Surrogate-model predictions

Compound, Functional, Remark, Work of separation [J/m2]
tetragonal copper dialuminide (110)/rhombohedral calcium carbonate (10-14) stack, ML-predicted r2SCAN+rVV10, this method failed a lab check: work of separation, 1
hexagonal rhenium(0001)/cubic scandium trialuminide (111) stack, ML-predicted r2SCAN+rVV10, -, 4